Estimates, from a fitted model

Columns: ML-estimated volume per atom V₀ [Å³/atom]; ML-estimated Debye temperature [K]; ML-estimated thermal conductivity [W/(m K)]
Ca3Sn12Ti4: 23.1 250 11.5
Mg1.25Cu0.75AsO4F: 11.49 490 3.31
FNO: 14.51 180 1.91
Eu0.6Ba0.4AgGa2: 22.8 230 13.9
O17Sn4Sr6Yb2: 13.80 450 3.22
Mg6MnTe2 [P-62m]: 23.4 270 8.6
Ga2S5Sc3Zn6: 18.35 340 7.9
MgPr2S5Zn: 21.3 310 1.25
AlHg2Se5Bi: 26.7 160 0.391
FeGe3Na2Se8: 26.1 180 0.96
Ba5Ta3.6Nb0.4O15: 14.32 360 1.57
Ba5Ni19P12: 15.42 350 17.9
BF6O2: 13.32 210 1.90
RbScGaP2HO9: 12.87 470 1.78
BaClNPdS: 22.3 210 1.76
Ca3YH6I3O6: 16.30 270 1.51
B2Mg2Rh5Ta: 12.98 400 28.9
IrO4Sr: 14.33 290 2.92
NH9PbC5O2Se: 11.12 230 1.33
BrNbO8Pb2S2: 16.05 250 1.14
Au3Ge [Pm-3n]: 17.00 150 23.2
P2BrO: 23.4 190 3.05
Ag7KS4: 21.0 170 0.287
Mg3MnPd2: 17.02 310 32.1
Na2W0.95Mo0.05O4: 13.82 350 2.73
As3Mg2Sr2: 25.8 300 2.60
CrAg2P2H2CO8: 12.20 300 0.91
Rb2S3Sn: 32.1 170 0.92
LaNi4P3: 14.22 420 15.8